A fitted model's guesses for materials that may not exist (not first-principles results)

orthorhombic LiMnAs (201) surface (#62) by ML-r²SCAN => ionization potential (IP) 3.82 eV